Surrogate-model predictions

tetragonal SrTiO3 [I4/mcm], Ga on Sr's site next to interstitial O / ML-estimated HSE06 / binding energy E_b (positive if bound) for Ga_Sr⁺¹ + Oᵢ⁺² ⇌ (Ga_Sr-Oᵢ)⁺³: 0.43 eV
HfO₂ [Pca2₁], Ta-on-Hf substitution complexed with a P-on-Hf substitution / ML-estimated HSE06 / binding energy E_b (positive if bound) for P_Hf⁻¹ + Ta_Hf⁻¹ ⇌ (P_Hf-Ta_Hf)⁻²: 0.56 eV